compound  symmetry  functional  result
orthorhombic KCa2Ru  Ibam  ML-r²SCAN  magnetization M 0.002 μB/atom
Ta3Fe3Ni3SnRh10  P3m1  ML-r²SCAN  spin polarization ratio at the Fermi level -36 %